Rough figures, taken from calculations and perturbed at random.

Within approximate DFT (r2SCAN), the metastable (3−/2−) defect level above the top of the valence band for a pair made of substitutional Ta on the Hf site and a missing Hf atom (TaHf–VHf) in ordered Hf0.5Zr0.5O2 (Pc, No. 7, ordered mixed crystal) comes to about 0.83 eV.
Estimated metastable (0/+) defect level above the top of the valence band for a pair made of substitutional C on the O site and substitutional C on the O site (CO–CO) in β-Ga2O3 (C2/m, No. 12) (approximate hybrid DFT (HSE06)): 3.2 eV.
Using approximate hybrid DFT (HSE06), we find that the metastable (2−/−) defect level above the top of the valence band for C on As's site next to O on As's site in zinc-blende AlAs (F-43m) is about 1.65 eV.
We report the approximate DFT (r2SCAN) metastable (+/2+) defect level above the top of the valence band for Ga on Sn's site next to Y on Sn's site in alpha-SnO (P4/nmm) as 0.5 eV.
Based on approximate DFT (r2SCAN), the metastable (2+/3+) defect level above the top of the valence band for a pair made of substitutional F on the O site and a missing O atom (FO–VO) in β-Ga2O3 is estimated at 2.19 eV.
Approximate DFT (r2SCAN) metastable (2−/−) defect level above the top of the valence band for a pair made of substitutional Mg on the Zr site and substitutional Sc on the Zr site (MgZr–ScZr) in monoclinic ZrO2: about 0.63 eV.
Within the approximate hybrid DFT (HSE06) approximation, the metastable (+/2+) defect level above the top of the valence band for a vacancy of O next to a vacancy of O in α-SnO (P4/nmm) takes the value about 0.7 eV.
For a pair made of a missing Ti atom and H in an interstitial position (V_Ti–H_i) in tetragonal SrTiO3 (I4/mcm, No. 140) (remark: sensitive to the host's soft mode; the perfect host can distort, which the reference lacks; the host may rearrange around v_Ti–H_i(+1); the host may rearrange around v_Ti–H_i(0)), approximate hybrid DFT (HSE06) gives the metastable (0/+) defect level above the top of the valence band as about 1.56 eV.
For a system consisting of a pair made of substitutional F on the O site and a missing In atom (FO–VIn) in bixbyite In2O3 (Ia-3, No. 206), the approximate DFT (r2SCAN) metastable (2−/−) defect level above the top of the valence band is about 1.24 eV.
